At the ML-HSE06 level, the Zr interstitial (Zr_i) in monoclinic Ag2CdGeO2Se2 (space group C2) (remark: further charges may be stable) shows a donor level (+/0) above E_v of 1.05 eV.
According to ML-r²SCAN, Pd4Ag3Ga2 (space group P-3m1) has a ħω_p of 6.03 eV.
At the ML-r²SCAN+rVV10 with HSE06 band edges level, Pnma YAlO3(001) with a Cmcm VB(111) overlayer (remark: this method failed a lab check) shows an E_c − E_F at the interface of 3.14 eV.
According to ML-r²SCAN+rVV10, amorphous Hf68Al20Ta10Si2 oxide (remark: a learned potential made the glass) has a formation energy of -3.55 eV/atom.
According to ML-r²SCAN, crystalline Ni3Ru on amorphous ZrO2 with 2 O/nm² between them (remark: a learned potential made the glass; this method failed a lab check) has an effective work function of 4.81 eV.
According to ML-PBE0, triclinic LiBeAlO3 (space group P-1) (remark: without LO-TO splitting) has a highest-frequency Γ mode without LO–TO splitting of 968 cm-1.
According to ML-r²SCAN+U on a learned potential's paths, Zn vacancy hopping in orthorhombic ordered Zn0.5Mg0.5O (space group Cmcm) (ion charge: 2, path: the easiest) has an E_m of 0.90 eV.
At the ML model of the study of adsorption in HSE06+D4 (starting from r²SCAN's structures) level, monoclinic ScZrSe6 (001) (space group Pm) shows an E_ads of CO (HSE06+D4) of -0.22 eV.
At the ML-DD-RSH-CAM level, substitutional Pt on the Zn site (Pt_Zn) in monoclinic CuZnGaSe3 (space group Cm) (remark: further charges may be stable) shows a donor level (+/0) above E_v of 0.65 eV.
According to ML-r²SCAN with HSE06 band edges, a La5Si3/GaSb(001) Schottky contact (remark: this method failed a lab check) has an E_c − E_F at the interface of 0.09 eV.
At the ML-r²SCAN with HSE06's shift level, a-Ta0.23Si0.54S0.23 (remark: a learned potential made the glass; this method failed a lab check) shows a predicted Tauc band gap of 1.91 eV.
According to ML-r²SCAN+rVV10, a-Al0.74Mg0.26O1.37 (remark: a learned potential made the glass) has a gravimetric density of 3.05 g cm⁻³.
At the ML-r²SCAN+rVV10 level, triclinic BePuH2I8 (space group P1) shows an electron band mass of 15.6 m₀.
At the ML-r²SCAN+rVV10 level, triclinic C10H10BrClN2OS (space group P-1) shows an electron band mass of 5.9 m₀.
At the ML-r²SCAN+rVV10 level, amorphous Ti43Co39Zn13Al5 oxide (remark: a learned potential made the glass) shows a gravimetric density of 4.62 g cm⁻³.
According to ML-HSE06, monoclinic Cu2SiO4 (space group Cc) has a predicted band gap of 3.37 eV.
At the ML-r²SCAN level, monoclinic Pb2NbO2(SeO3)2Cl (space group P21) shows an ε(0) of 25.3.
At the ML-r²SCAN, quasi-harmonic to first order level, orthorhombic ordered Hf0.75Zr0.25In0.5Al0.5 (space group Pmmm) shows a mean linear thermal expansion coefficient at 300 K from r2SCAN of 9.2 ppm/°C.
According to ML-r²SCAN, an isolated Fe solute atom in tetragonal Ge (space group I41/amd) has a solution energy E_sol (elemental solute reference) of 1.11 eV.
At the ML-r²SCAN level, the (100) surface of NbOsSb (space group Pnma) shows a γ_surf of 1.29 J/m².
At the ML-r²SCAN level, CaGa3Ir4 (space group P-6m2) shows a ΔE_f of -0.49 eV/atom.
According to ML-HSE06, interstitial Ga in MgGa2Al2O7 (space group P21/m) (remark: further charges may be stable) has a donor level (+/0) above E_v of 5.08 eV.
According to an ML model of the study of adsorption in HSE06+D4 (starting from r²SCAN's structures), the (010) surface of Ba4Al4Bi3Sb4 (space group Imm2) has an E_ads of CO (HSE06+D4) of -0.47 eV.
According to ML-r²SCAN, monoclinic Cu2Zn3Ga (space group C2/m) has a predicted band gap of 0.00 eV.
According to ML-r²SCAN, trigonal Na3AgAu2Ga6O12 (2-1-12) (space group P-31m) has a valence band maximum below the vacuum level of 4.69 eV.
At the ML-r²SCAN level, the (110) surface of ZnIn2SnN4 (space group Pmn21) shows a valence band maximum below the vacuum level of 5.43 eV.
At the ML-r²SCAN with HSE06 band edges level, Ac vacancy in NaAcN2H2 (space group C2/m) (in the growth that favours it most) (remark: further charges may be stable) shows a midgap formation energy of 4.12 eV.
At the ML-r²SCAN level, the (103) surface of SrCo2As2 (space group I4/mmm) shows a work function of 3.79 eV.
According to ML-r²SCAN+rVV10, a P63/mmc ZrNi3(10-10)/Pm-3m LaAlO3(110) junction (remark: this method failed a lab check) has a work per unit area to separate the interface into two free surfaces of 2.01 J/m².
According to an ML model of a learned potential, a-Si0.72La0.15Al0.13O1.86 has a specific mass of 2.89 g cm⁻³.
At the ML-r²SCAN with HSE06 band edges level, substitutional Sb on the Al site (Sb_Al) in TiSi2-type RuAl2 (in the growth environment that most promotes this defect) (remark: further charges may be stable) shows a midgap formation energy of 1.82 eV.
At the ML-r²SCAN on a learned potential's paths level, Si migration by the vacancy mechanism in CaCoSi2 (space group Pbcm) (path: the easiest) shows an E_m of 1.23 eV.